ML estimates for known or invented materials (not first-principles results)

monoclinic sodium potassium plutonium oxide (Na3K2PuO6) (C2/m) | ML-HSE06 | predicted Eg: 3.5 eV
cubic copper aluminum chromium selenide (CuAlCr4Se8) (F-43m) | ML-HSE06 | predicted Eg: 1.2 eV
tetragonal calcium iron silver oxide (Ca2Fe4Ag3O13) (I4/mmm) | ML-HSE06 | predicted Eg: 0.0 eV
orthorhombic yttrium manganese indium selenide (YMnInSe3) (Cmcm) | ML-HSE06 | predicted Eg: 2.1 eV